Approximate values from a learned model (not simulated directly).

* crystalline Ta3Ni on amorphous Al2O3: ML-DFT (r2SCAN) (remark: a learned potential made the glass) unrelaxed work of separation 3.27 J/m²
* tetragonal ordered Hf0.125Ti0.875O2 (space group P-42m, no. 111): ML-DFT (r2SCAN) electron effective mass 2.29 electron masses
* monoclinic BeAlSbTe (space group Cc, no. 9): ML-HSEsol static dielectric constant 9.9
* ZnIn2SiO6 (space group R3), Zn migration by the vacancy mechanism, charge: 2, path: the easiest: ML-HSE06 on a learned potential's paths migration barrier 2.19 eV
* single-layer α-In2Se3 (octahedral In down)/VN(100): ML-r2SCAN+rVV10 unrelaxed work of separation 0.75 J/m²
* Li2ThN2 (space group P-3m1): ML-DFT (r2SCAN) formation energy -1.21 eV per atom
* (001)-oriented monoclinic Mn3Fe2Sb3O10 surface (space group Pm, no. 6): ML-r2SCAN+U+rVV10 surface energy 0.46 J/m²
* amorphous Hf0.9Sc0.1O1.67N0.19 on InSb: ML-r2SCAN with hybrid band edges (remark: a learned potential made the glass; this method failed a lab check) electron barrier 3.01 eV
* CuHfF6 (space group I4/mmm): ML-r2SCAN+U shear modulus 29.5 GPa
* amorphous Sn12As15Ge10S63: ML-r2SCAN+rVV10 (remark: a learned potential made the glass) Young's modulus 18.1 GPa
* orthorhombic Na3TaS4 (space group Fdd2, no. 43): ML-r2SCAN+rVV10 hole mass 2.77 m_e
* cubic Mg6Ru7Zn16 (space group Fm-3m, no. 225): ML-DFT (r2SCAN) bulk modulus 117 GPa
* Ca0.5Pb0.5TiO3/Ca0.5Pb0.5HfO3, (001) orientation, at the in-plane lattice constant of SrSnO3: an ML model of a dielectric-dependent hybrid with spin–orbit coupling (remark: this method failed a lab check) hole barrier from the first layer into the second 0.12 eV
* single-layer GaS/Pt(100): ML-r2SCAN+rVV10 unrelaxed work of separation 1.28 J/m²
* amorphous Al38Mg27Sr21Lu14 oxide: ML-DFT (r2SCAN) (remark: a learned potential made the glass) static dielectric constant 10.7
* monoclinic TaCo (space group C2, no. 5), cobalt–tantalum anti-site defect pair, charge: 0: ML-DFT (r2SCAN) energy to exchange two nearby atoms 1.71 eV